* interface of indium arsenide with gallium arsenide, pseudomorphic on GaSb(001): ML-HSE06 + spin-orbit coupling (remark: this method failed a lab check) E_v(first layer) - E_v(second layer) -0.3 eV
* InAs0.625P0.375/Cd0.9375Mg0.0625S0.3125Se0.5625Te0.125 on InP(110): ML-HSE06 + spin-orbit coupling (remark: this method failed a lab check) E_v(first layer) - E_v(second layer) 0.6 eV
* In0.25Al0.5625Ga0.1875N/In0.1875Ga0.8125N on Al0.1875Ga0.8125N(0001): ML-HSE06 + spin-orbit coupling (remark: this method failed a lab check) E_v(first layer) - E_v(second layer) -0.3 eV
* Hg0.625Mg0.375Te/In0.0625Ga0.9375Sb on ZnTe(001): ML-HSE06 + spin-orbit coupling (remark: this method failed a lab check) E_v(first layer) - E_v(second layer) -0.4 eV
* interface of GaAsSb (81.25% Sb) with In0.25Al0.75As0.4375Sb0.5625, pseudomorphic on InAs(001): ML-HSE06 + spin-orbit coupling (remark: this method failed a lab check) E_v(first layer) - E_v(second layer) 0.5 eV
* interface of ZnCdSe (37.5% Zn) with Hg0.1875Cd0.5Mg0.3125S, pseudomorphic on InP(001): ML-HSE06 + spin-orbit coupling (remark: this method failed a lab check) E_v(first layer) - E_v(second layer) 0.6 eV
* In0.5Ga0.5As/In0.1875Al0.8125As0.6875Sb0.3125 on InAs(110): ML-HSE06 + spin-orbit coupling (remark: this method failed a lab check) E_v(first layer) - E_v(second layer) 0.1 eV
* ZnS0.75Se0.25/InP on Al0.5Ga0.5P(001): ML-HSE06 + spin-orbit coupling (remark: this method failed a lab check) E_v(first layer) - E_v(second layer) -1.1 eV
* interface of AlAsSb (87.5% Sb) with indium phosphide, pseudomorphic on GaSb(001): ML-HSE06 + spin-orbit coupling (remark: this method failed a lab check) E_v(first layer) - E_v(second layer) 0.4 eV
* interface of ZnCdSe (43.75% Zn) with In0.25Ga0.75As0.4375Sb0.5625, pseudomorphic on InP(001): ML-HSE06 + spin-orbit coupling (remark: this method failed a lab check) E_v(first layer) - E_v(second layer) -1.4 eV
* interface of AlGaSb (75% Al) with InAsP (81.25% P), pseudomorphic on InP(001): ML-HSE06 + spin-orbit coupling (remark: this method failed a lab check) E_v(first layer) - E_v(second layer) 0.9 eV
* interface of InGaAs (56.25% In) with In0.25Al0.125Ga0.625As0.875Sb0.125, pseudomorphic on GaAs(110): ML-HSE06 + spin-orbit coupling (remark: this method failed a lab check) E_v(first layer) - E_v(second layer) 0.0 eV
* interface of GaAsP (12.5% P) with InAlAs (6.25% In), pseudomorphic on GaAs(001): ML-HSE06 + spin-orbit coupling (remark: this method failed a lab check) E_v(first layer) - E_v(second layer) 0.5 eV
* interface of aluminum antimonide with AlGaP (18.75% Al), pseudomorphic on GaAs(001): ML-HSE06 + spin-orbit coupling (remark: this method failed a lab check) E_v(first layer) - E_v(second layer) 1.1 eV
* interface of In0.6875Al0.0625Ga0.25As with AlGaSb (68.75% Al), pseudomorphic on In0.8125Al0.1875P(001): ML-HSE06 + spin-orbit coupling (remark: this method failed a lab check) E_v(first layer) - E_v(second layer) -0.6 eV
* InP/Zn0.5Cd0.5Se0.25Te0.75 on InP(110): ML-HSE06 + spin-orbit coupling (remark: this method failed a lab check) E_v(first layer) - E_v(second layer) -0.5 eV